Surrogate-model predictions

formula  system  method  charge-neutral pair binding energy [eV]
cubic GaAs  C atom occupying a Ga site next to an extra, interstitial Be atom  ML-predicted HSE06  1.82